{"formula": "Ni₄In₁₅ScCa₄O₃₂", "sg": "Cmmm", "case": "absolute temperature 300 K", "xc": "ML-r2SCAN", "isotopically pure lattice thermal conductivity [W/(m K)]": 9.2}